# Surrogate-model predictions

ML-r2SCAN run on Ag8 Ga1 In4 [Pmm2, #25] finished: reflectance (650 nm) = 82 %
ML-r2SCAN run on Cr5 Cu3 Ni2 Rh1 [R3, #146] finished: reflectance (650 nm) = 59 %